Estimated by a model fitted to DFT

estimated r2SCAN predicts that mobile interstitial Cr in the +2 charge state in GaAs (zinc-blende) has a migration enthalpy of 0.73 eV. ML-predicted r2SCAN predicts that Mg on the C site paired with a C vacancy carrying total charge -1 in C (diamond-cubic) has a diffusion barrier of 7.95 eV. ML-predicted HSE06 gives migration of interstitial nitrogen in LiTaO3 (space group R3c) (rhombohedral, charge -1) a migration energy of 1.01 eV. surrogate r2SCAN predicts that Mn atom at an interstitial site in the 0 charge state in InGaAs2 (space group P-4m2) (ordered zinc-blende) has a hopping barrier for long-range diffusion of 0.34 eV. ML-estimated r2SCAN gives interstitially diffusing Si [+1] in ZnSe (zinc-blende) an energy barrier for diffusion (excluding formation) of 0.9 eV. ML-estimated r²SCAN predicts that interstitial vanadium diffusion in rutile GeO2 (space group P4_2/mnm) (5+ charge state) has a migration barrier of 0.94 eV. estimated r2SCAN gives Al_Si + V_Si complex in TiSi2 (C54) a migration barrier of 1.06 eV. ML-HSE06 predicts that mobile interstitial Ga [+1] in ZrO2 (tetragonal) has an activation energy for migration of 1.66 eV. ML-predicted r2SCAN gives C_i carrying total charge +2 in Al2O3 (space group C2/m) (θ-phase) a long-range migration barrier of 1.2 eV. ML-estimated HSE06 predicts that Cu on Ga moving with a neighbouring V_Ga with charge -5 in GaN (wurtzite) has an energy barrier for diffusion (excluding formation) of 2.1 eV. estimated r2SCAN gives the Nb_Ca-V_Ca pair with charge -1 in CaF2 (fluorite-type) a migration enthalpy of 2.41 eV. estimated HSE06 predicts that the +3 state of interstitial Ta atoms in HfSiO4 (space group I41/amd) (zircon-type) has a rate-limiting migration barrier of 0.67 eV. ML-predicted HSE06 gives Cl_N + V_N complex with charge -1 in Si2N2O (space group Cmc21) (orthorhombic) a long-range migration barrier of 4.96 eV. ML-estimated HSE06 predicts that Cr in interstitial configuration in the +3 charge state in Si3N4 (β-phase) has a migration energy of 0.53 eV. ML-predicted HSE06 gives mobile interstitial C in the -2 charge state in MgO (space group Fm-3m) (rock-salt) a kinetic barrier to long-range diffusion of 1.99 eV. ML-estimated r2SCAN predicts that mobile interstitial S in charge state -2 in InGaZnO4 (ordered crystalline) has a migration barrier of 1.15 eV. surrogate r2SCAN gives the -3 state of mobile interstitial N in ZnO (space group P63mc) (wurtzite) a migration barrier of 1.67 eV. estimated HSE06 predicts that the Re_Ge–V_Ge complex [-1] in germanium has a migration barrier of 1.91 eV. surrogate r2SCAN gives Nb_Si–V_Si pair with charge 0 in silicon a long-range migration barrier of 2.04 eV. surrogate r2SCAN gives vacancy-mediated Fe_Sn (V_Sn partner) with charge -5 in rutile SnO2 a migration barrier of 2.07 eV. ML-r2SCAN predicts that interstitial Hf diffusion in ZnS (space group F-43m) (zinc-blende, charge 0) has a migration barrier of 1.31 eV. ML-estimated HSE06 gives substitutional Cu on the Si sublattice diffusing with a Si vacancy, q = 0 in SiC (space group F-43m) (3C) a long-range migration barrier of 4.21 eV. ML-predicted r2SCAN gives O-site Cl with an adjacent O vacancy in the +1 charge state in bixbyite Y2O3 an activation energy for migration of 2.51 eV. surrogate r2SCAN gives vacancy-assisted Ti on Cd sites (with V_Cd) with charge -2 in CdTe (zinc-blende) a rate-limiting migration barrier of 1.32 eV. ML-estimated r2SCAN predicts that B on N moving with a neighbouring V_N in rock-salt ZrN has a migration barrier of 4.06 eV. surrogate r2SCAN predicts that the interstitial Lu atom carrying total charge +3 in ZrSiO4 (zircon-type) has a rate-limiting migration barrier of 0.85 eV. ML-estimated HSE06 gives Cr migration by the interstitial mechanism in BN (space group F-43m) (zinc-blende, charge +2) a migration enthalpy of 2.57 eV. ML-estimated HSE06 gives Pt migration by the interstitial mechanism in GaSb (space group F-43m) (zinc-blende, charge 0) a kinetic barrier to long-range diffusion of 0.51 eV. ML-r2SCAN predicts that I_int with charge -1 in HfZrO4 (ordered ferroelectric) has a migration barrier of 1.17 eV. ML-r2SCAN meta-GGA gives migration of the vanadium interstitial in tetragonal tin monoxide (space group P4/nmm, tetragonal) (net charge +4) a migration barrier of 1.02 eV. surrogate r2SCAN predicts that Cu hopping via vacancies in Al (space group Fm-3m) (fcc, on Al's site, paired with a vacancy of Al) has an activation energy for migration of 0.79 eV. surrogate HSE06 gives the +1 state of B_i in Y3Al5O12 (space group Ia-3d) (garnet) a migration barrier of 1.34 eV.